Estimated by a model fitted to DFT

4H-SiC (space group P63mc), B on Si's site next to Mg on Si's site
functional: surrogate HSE06
remark: shallow levels aren't counted
(-2/-3) charge transition level above the VBM: 1.99 eV

monoclinic HfO2 (space group P21/c), Nb on Hf's site next to interstitial Co
functional: surrogate HSE06
binding energy Eb ((Nb_Hf–Co_i)^{+2} from Nb_Hf^{+1} + Co_i^{+1}, positive = bound): -0.09 eV

wurtzite GaN, Cr_i-O_N
functional: ML-estimated HSE06
remark: shallow levels aren't counted
(+4/+3) charge transition level above the VBM: 0.05 eV

β-Ga2O3 (space group C2/m), As on O's site next to interstitial Ni
functional: surrogate HSE06
binding energy Eb ((As_O–Ni_i)^{+7} from As_O^{+5} + Ni_i^{+2}, positive = bound): -2.36 eV

monoclinic ZrO2 (space group P21/c), Si on Zr's site next to interstitial Be
functional: estimated HSE06
binding energy Eb ((Si_Zr–Be_i)^{-2} from Si_Zr^{-2} + Be_i^{0}, positive = bound): 1.32 eV

ZnGaInO4 (space group No. 10), V_Zn-V_In, ordered alloy structure
functional: surrogate HSE06
binding energy Eb ((V_In–V_Zn)^{-1} from V_In^{0} + V_Zn^{-1}, positive = bound): 1.22 eV

theta-Al2O3, Si_Al-B_Al
functional: ML-predicted HSE06
binding energy Eb ((B_Al–Si_Al)^{+1} from B_Al^{0} + Si_Al^{+1}, positive = bound): 0.07 eV